Estimates from a network trained on simulations (not simulated directly)

crystal  space group  system  functional  remark  result
Al₄C₂SeTe  Pna2₁  substitutional silicon impurity at the aluminum site  an ML model of the study of a defect (r2SCAN, against HSE06's band edges)  further charges may be stable  defect formation energy E_f (E_F at midgap, most favorable chemical potentials) 0.95 eV
Na₂Ga₂O₃  C2/m  sodium antisite on the gallium site, growth conditions most conducive to defect formation  ML-r2SCAN with HSE06 band edges  further charges may be stable  defect formation energy E^f for a mid-gap Fermi level 2.19 eV
ZnCdIn₂Ag₂Te₆  P-1  hydrogen interstitial defect  an ML model of the study of a defect (r2SCAN+rVV10, against HSE06's band edges)  further charges may be stable  defect formation energy E_f (E_F at midgap, most favorable chemical potentials) 1.73 eV
sodium metaphosphate  P2₁/c  substitutional nitrogen impurity at the oxygen site, growth conditions most conducive to defect formation  ML-r2SCAN with HSE06 band edges  further charges may be stable  defect formation energy E^f for a mid-gap Fermi level 1.10 eV
Sn3O4  P42/mbc  interstitial H, in the growth that favours it most  ML-r2SCAN with HSE06 band edges  further charges may be stable  defect formation energy E^f for a mid-gap Fermi level 1.34 eV
orthorhombic silver gallium disulfide  -  substitutional strontium impurity at the silver site, growth conditions most conducive to defect formation  ML-r2SCAN with HSE06 band edges  further charges may be stable  defect formation energy E^f for a mid-gap Fermi level 1.14 eV
BaTaF₇  Pa-3  substitutional yttrium impurity at the barium site, growth conditions most conducive to defect formation  ML-r2SCAN with HSE06 band edges  further charges may be stable  defect formation energy E^f for a mid-gap Fermi level -1.41 eV
Mg2CdSeS2  Cmc21  interstitial F  an ML model of the study of a defect (r2SCAN+rVV10, against HSE06's band edges)  further charges may be stable  defect formation energy E_f (E_F at midgap, most favorable chemical potentials) 1.06 eV
Zn2BrCl3  R-3m  Zn vacancy, in the growth that favours it most  ML-r2SCAN+rVV10 with HSE06 band edges  further charges may be stable  defect formation energy E^f for a mid-gap Fermi level 1.01 eV
TaI₂Cl₂  Immm  zirconium interstitial defect  an ML model of the study of a defect (r2SCAN+rVV10, against HSE06's band edges)  further charges may be stable  defect formation energy E_f (E_F at midgap, most favorable chemical potentials) 1.77 eV
Sr₂Zr₇O₁₆  R-3  lithium interstitial defect, growth conditions most conducive to defect formation  ML-r2SCAN with HSE06 band edges  further charges may be stable  defect formation energy E^f for a mid-gap Fermi level -0.54 eV
tin hexaselenohypodiphosphate  P2₁/c  substitutional fluorine impurity at the selenium site, growth conditions most conducive to defect formation  ML-r2SCAN+rVV10 with HSE06 band edges  further charges may be stable  defect formation energy E^f for a mid-gap Fermi level 0.84 eV
Ba₂AsO₃N  Pnma  oxygen vacancy defect, growth conditions most conducive to defect formation  ML-r2SCAN with HSE06 band edges  further charges may be stable  defect formation energy E^f for a mid-gap Fermi level 0.49 eV
GaSc₇O₁₂  R-3  substitutional nitrogen impurity at the oxygen site, growth conditions most conducive to defect formation  ML-r2SCAN with HSE06 band edges  further charges may be stable  defect formation energy E^f for a mid-gap Fermi level 2.40 eV
gittinsite (CaZrSi₂O₇)  -  substitutional hydrogen impurity at the oxygen site, growth conditions most conducive to defect formation  ML-r2SCAN with HSE06 band edges  further charges may be stable  defect formation energy E^f for a mid-gap Fermi level 0.54 eV
In3AlO6  R-3  interstitial Cl  an ML model of the study of a defect (r2SCAN, against HSE06's band edges)  further charges may be stable  defect formation energy E_f (E_F at midgap, most favorable chemical potentials) 5.28 eV
AgMgGaSe₃  Cm  substitutional nickel impurity at the magnesium site, growth conditions most conducive to defect formation  ML-r2SCAN+rVV10 with HSE06 band edges  further charges may be stable  defect formation energy E^f for a mid-gap Fermi level 0.41 eV
distrontium silicate  Pnma  oxygen vacancy defect, growth conditions most conducive to defect formation  ML-r2SCAN with HSE06 band edges  further charges may be stable  defect formation energy E^f for a mid-gap Fermi level 0.64 eV
SrGe₂P₂  P4₂mc  substitutional arsenic impurity at the phosphorus site, growth conditions most conducive to defect formation  ML-r2SCAN with HSE06 band edges  further charges may be stable  defect formation energy E^f for a mid-gap Fermi level 0.07 eV
Pb₄MgS₅  C2/m  zinc interstitial defect, growth conditions most conducive to defect formation  ML-r2SCAN+rVV10 with HSE06 band edges  further charges may be stable  defect formation energy E^f for a mid-gap Fermi level 1.12 eV
Lu₂Zn₂O₅  P6₃/mmc  native oxygen interstitial, growth conditions most conducive to defect formation  ML-r2SCAN with HSE06 band edges  further charges may be stable  defect formation energy E^f for a mid-gap Fermi level 1.43 eV
CdP2  Pna21  O on P's site, in the growth that favours it most  ML-r2SCAN with HSE06 band edges  further charges may be stable  defect formation energy E^f for a mid-gap Fermi level 2.25 eV
La3MoS6  Pnnm  Mo on S's site, in the growth that favours it most  ML-r2SCAN with HSE06 band edges  further charges may be stable  defect formation energy E^f for a mid-gap Fermi level 3.16 eV
InCoS₃  P6₁  substitutional chlorine impurity at the sulfur site, growth conditions most conducive to defect formation  ML-r2SCAN with HSE06 band edges  further charges may be stable  defect formation energy E^f for a mid-gap Fermi level 0.61 eV